Pb3Pt on amorphous SiO2 by ML-DFT-r2SCAN (remark: a learned potential made the glass) -> unrelaxed interfacial separation energy per unit area 0.06 J/m²
Pt₃Cu–amorphous HfO₂ interface, interfacial oxygen 2 nm⁻² by ML-DFT-r2SCAN (remark: a learned potential made the glass) -> unrelaxed interfacial separation energy per unit area 2.02 J/m²
crystalline Ni₃Ru–amorphous HfO₂ interface by ML-DFT-r2SCAN (remark: a learned potential made the glass) -> unrelaxed interfacial separation energy per unit area 1.57 J/m²
PdZr on amorphous HfO2 by ML-DFT-r2SCAN (remark: a learned potential made the glass) -> unrelaxed interfacial separation energy per unit area 3.15 J/m²
largely disordered Ta₃Ca–amorphous HfO₂ interface, interfacial oxygen 7 nm⁻² by ML-DFT-r2SCAN (remark: a learned potential made the glass) -> unrelaxed interfacial separation energy per unit area 3.05 J/m²
W₃V–amorphous Al₂O₃ interface, interfacial oxygen 2 nm⁻² by ML-DFT-r2SCAN (remark: a learned potential made the glass) -> unrelaxed interfacial separation energy per unit area 2.28 J/m²
Au₃Mn–amorphous SiO₂ interface by ML-DFT-r2SCAN (remark: a learned potential made the glass) -> unrelaxed interfacial separation energy per unit area 0.15 J/m²
Pd₃W–amorphous ZrO₂ interface by ML-DFT-r2SCAN (remark: a learned potential made the glass) -> unrelaxed interfacial separation energy per unit area 1.25 J/m²
Zr₃Cr–amorphous Al₂O₃ interface by ML-DFT-r2SCAN (remark: a learned potential made the glass) -> unrelaxed interfacial separation energy per unit area 3.62 J/m²
Ca₃Pt–amorphous ZrO₂ interface, interfacial oxygen 4.5 nm⁻² by ML-DFT-r2SCAN (remark: a learned potential made the glass) -> unrelaxed interfacial separation energy per unit area 3.24 J/m²
largely disordered BaTi–amorphous HfO₂ interface, interfacial oxygen 4.5 nm⁻² by ML-DFT-r2SCAN (remark: a learned potential made the glass) -> unrelaxed interfacial separation energy per unit area 3.08 J/m²
InTl on amorphous Al2O3 by ML-DFT-r2SCAN (remark: a learned potential made the glass) -> unrelaxed interfacial separation energy per unit area 0.30 J/m²